Machine-learning estimates, not calculations

| Formula | Symmetry | Case | Functional | Remark | Result |
|---|---|---|---|---|---|
| zinc-blende GaAs | - | nearest-neighbor pair of strontium at a gallium site and arsenic at a gallium site | estimated HSE06 | shallow levels aren't counted | 0/-1 thermodynamic level below the CBM 0.28 eV |
| In2O3 | - | Nb substituting In and migrating via a In vacancy with charge -2, bixbyite | estimated r2SCAN | - | migration barrier 2.76 eV |
| diamond | - | first-neighbour pair formed by interstitial Cu and one Li atom in place of a host C atom | surrogate HSE06 | - | E_B (neutral) 5.69 eV |
| monoclinic ZrO2 | P21/c | interstitial Ni next to a vacant O site | estimated HSE06 | - | binding energy (attraction positive) for v_O(0) + Ni_i(0) → v_O–Ni_i(0) 1.06 eV |
| monoclinic HfO2 | P21/c | Ni on Hf's site next to Ti on Hf's site | surrogate HSE06 | - | binding energy (positive if they attract) (Ni_Hf(0) + Ti_Hf(0) → Ni_Hf–Ti_Hf(0)) 0.2 eV |
| zinc-blende ZnS | - | first-neighbour pair formed by Sc substituting for Zn and a single Ti atom replacing Zn | surrogate HSE06 | - | binding energy (positive if they attract) (Fermi level at mid-gap) -0.19 eV |
| beta-Ga2O3 | - | interstitial Be next to interstitial Cl | surrogate HSE06 | shallow levels aren't counted | position of the +3/+2 level above the VBM 2.08 eV |
| wurtzite ZnO | - | Cl on the O site next to In substituting for Zn | estimated HSE06 | - | binding energy (positive if they attract) (between neutral defects) -0.79 eV |
| AlAs | F-43m | interstitial Zr diffusion, zinc-blende, charge +2 | ML-predicted HSE06 | - | hopping barrier for long-range diffusion 1.88 eV |
| wurtzite AlN | - | S_N substitution next to Y substituting for Al | ML-estimated HSE06 | - | binding energy in the neutral charge state 0.17 eV |
| θ-Al2O3 | - | C on the O site next to a Ga_Al substitution | estimated HSE06 | - | binding energy (positive if they attract) (C_O(-1) + Ga_Al(0) → C_O–Ga_Al(-1)) 0.39 eV |
| TiC | Fm-3m | In_Ti–V_Ti complex, rock-salt | estimated r2SCAN | - | energy barrier for diffusion (excluding formation) 4.77 eV |
| silicon | - | Bi_Si-Mn_i complex | ML-estimated HSE06 | - | binding energy at E_F = mid-gap -0.16 eV |
| crystalline InGaZnO4, with Ga and Zn ordered in rows | - | 1NN complex of the Fe_Ga substitutional defect with Re on the In sublattice | estimated HSE06 | - | binding energy (positive if they attract) (Fermi level at the conduction band's bottom) 0.43 eV |
| fluorite CaF2 | - | Ca monovacancy with Y on the Ca sublattice as its nearest neighbour | estimated HSE06 | shallow levels aren't counted | ε(0/-1) referenced to the valence band edge 1.51 eV |
| SiC | P63mc | Ba migration by the vacancy mechanism, 4H, on C's site, paired with a vacancy of C, charge -4 | ML-HSE06 | - | rate-limiting migration barrier 4.62 eV |